Estimated by a model fitted to DFT

With ML-predicted r2SCAN+rVV10, we obtain for tantalum nitride (10-10) (P-6m2) deposited on TaRu(110) (P4/mmm) a W_sep of 3.76 J/m2. Calculations on Ba2PdF6(100) (Cmce) deposited on gallium antimonide (100) (F-43m) with ML-predicted r2SCAN+rVV10 yield a W_sep of 0.97 J/m2. With ML-predicted r2SCAN+rVV10, we obtain for PtSn(10-11) (P6_3/mmc) deposited on YZn(100) (Pm-3m) a W_sep of 3.67 J/m2. With ML-predicted r2SCAN+rVV10, we obtain for Cm AlGa3N4(010) [wurtzite (11-20)] on Pmc21 AlInN2(010) [wurtzite (10-10)] a W_sep of 1.99 J/m2. With ML-predicted r2SCAN+rVV10, we obtain for Zr5Al3C(10-10) (P6_3/mcm) deposited on yttrium scandate (100) (Pnma) (remark: this method failed a lab check: work of separation) a W_sep of 1.95 J/m2. With ML-predicted r2SCAN+rVV10, we obtain for cesium chloride (100) (Pm-3m) deposited on LiRhO2(10-14) (R-3m) a W_sep of 0.64 J/m2. Calculations on C2/m In2Ge2O7(010) on F-43m GaP(111)A with ML-predicted r2SCAN+rVV10 yield a W_sep of 1.54 J/m2. With ML-predicted r2SCAN+rVV10, we obtain for I4/mcm Mo5Ge3(110) on Pm-3n V3Sn(110) a W_sep of 5.29 J/m2. With ML-predicted r2SCAN+rVV10, we obtain for PtCoO2(0001) (R-3m) deposited on Ti2AlN(0001) (P6_3/mmc) a W_sep of 7.86 J/m2. Calculations on palladium(110) (Fm-3m) deposited on strontium uranate (01-12) (R-3m) with ML-predicted r2SCAN+rVV10 (remark: this method failed a lab check: work of separation) yield a W_sep of 1.27 J/m2. With ML-predicted r2SCAN+rVV10, we obtain for molybdenum disilicide (001) (I4/mmm) deposited on bismuth stannate (110) (Fd-3m) (remark: this method failed a lab check: work of separation) a W_sep of 1.53 J/m2. With ML-predicted r2SCAN+rVV10, we obtain for CuAl(10-1) (C2/m) deposited on Zr2Ni(101) (I4/mcm) a W_sep of 3.57 J/m2. With ML-predicted r2SCAN+rVV10, we obtain for Pt2Ge(10-10) (P-62m) deposited on palladium(111) (Fm-3m) a W_sep of 3.47 J/m2. Calculations on Ca(001) on LaScO3(010) (orthorhombic perovskite structure) with ML-predicted r2SCAN+rVV10 (remark: this method failed a lab check: a work of adhesion's change between two substrates) yield a W_sep of 1.72 J/m2. With ML-predicted r2SCAN+rVV10, we obtain for tungsten(100) (Pm-3n) deposited on beryllium telluride (100) (F-43m) (remark: this method failed a lab check: work of separation) a W_sep of 2.41 J/m2. Calculations on platinum(100) (Fm-3m) deposited on zirconium trialuminide (001) (I4/mmm) with ML-predicted r2SCAN+rVV10 yield a W_sep of 6.56 J/m2. Calculations on niobium(100) (Im-3m) deposited on divanadium carbide (010) (Pbcn) with ML-predicted r2SCAN+rVV10 yield a W_sep of 4.57 J/m2. With ML-predicted r2SCAN+rVV10, we obtain for titanium silicon carbide (10-12) (P6_3/mmc) deposited on hafnium diboride (10-11) (P6/mmm) a W_sep of 3.96 J/m2. Calculations on platinum silicide (101) (Pnma) deposited on beryllium oxide (10-10) (P6_3mc) with ML-predicted r2SCAN+rVV10 (remark: this method failed a lab check: work of separation) yield a W_sep of 0.86 J/m2. With ML-predicted r2SCAN+rVV10, we obtain for titanium diantimonide (101) (I4/mcm) deposited on BaMg2Bi2(0001) (P-3m1) (remark: this method failed a lab check: work of separation) a W_sep of 0.89 J/m2. With ML-predicted r2SCAN+rVV10, we obtain for P-6m2 MoC(11-20) on Fm-3m MgO(100) (remark: this method failed a lab check: work of separation) a W_sep of 1.39 J/m2. Calculations on scandium antimonide (100) (Fm-3m) deposited on titanium diantimonide (110) (I4/mcm) with ML-predicted r2SCAN+rVV10 yield a W_sep of 1.01 J/m2. With ML-predicted r2SCAN+rVV10, we obtain for LaPd3(100) (Pm-3m) deposited on lanthanum aluminate (01-12) (R-3c) (remark: this method failed a lab check: work of separation) a W_sep of 1.24 J/m2. Calculations on InGaAs2(100) (P-4m2) [zincblende (110)] deposited on cadmium cyanamide (01-12) (R-3m) with ML-predicted r2SCAN+rVV10 yield a W_sep of 0.46 J/m2.